Approximate values: calculated results with some random noise added.

With approximate r²SCAN (VASP, unrelaxed, k points: 3), the electron Schottky barrier shift Δφ_Bn for As for Ge in plane 4 (site 6, with 2 Ge and 2 Si as neighbours) at a contact of amorphous Ti0.50(Si,Ge)0.50 on Si0.5Ge0.5, wide sample 6 is about -0.37 eV.
For the electron Schottky barrier shift Δφ_Bn for the P-doped a-Ti0.50Si0.50/Si contact (wide sample 6, dopant on Si site 5 in plane 1, coordination: 1 Ti + 4 Si), the approximate r²SCAN (VASP, relaxed, force limit: 0.01) value is -0.07 eV.
Property: electron Schottky barrier shift Δφ_Bn; system: the B_Si impurity at film site 1 in wide sample 4 of the Si/a-Ti0.50Si0.50 interface (local coordination 2 Ti + 4 Si); approximate r²SCAN (VASP, relaxed, cells: 2) value: 0.1 eV.
In the case of the As-doped a-Ti0.50(Si,Ge)0.50/Si0.5Ge0.5 contact (wide-cell sample 6, dopant on Ge site 6 in plane 4, with 2 Ge and 2 Si neighbors), the electron Schottky barrier shift Δφ_Bn from approximate r²SCAN (VASP, unrelaxed, cells: 2) is -0.51 eV.
Density functional theory with approximate HSE06+SOC puts the electron Schottky barrier shift Δφ_Bn for the S_Si impurity at film site 24 in wide sample 6 of the Si/a-Ti0.50Si0.50 interface (local coordination 7 Ti + 2 Si) at -0.09 eV.
Using approximate HSE06+SOC, we find that the electron Schottky barrier shift Δφ_Bn for As for Si in plane 2 (site 1, with 4 Si as neighbours) at a contact of amorphous Ti0.33Si0.67 on Si, sample 2 is about -0.20 eV.
With exchange and correlation described by approximate r²SCAN (VASP, unrelaxed, k points: 4), the electron Schottky barrier shift Δφ_Bn for P substituting for Si in atomic plane 3 of the interface between amorphous Ti0.62(Si,Ge)0.38 and Si0.5Ge0.5 (site 1, coordinated by 1 Ge and 3 Si, sample 2) is -0.5 eV.
